Approximate values from a learned model for known or invented materials

formula; space group; system; theory; result
Sr2Zn2GaAsAu11; #123; -; ML-r²SCAN; estimated Eg 0.00 eV
MgSnF6; R-3; (0001) surface, from the bulk band edges; ML-HSE06; E_vac − E_VBM 12.06 eV
Am3Hf3Ti10N4; #146; -; ML-r²SCAN; estimated Eg 0.00 eV
BaCuS2; #129; -; ML-r²SCAN+rVV10; shear modulus G 23.1 GPa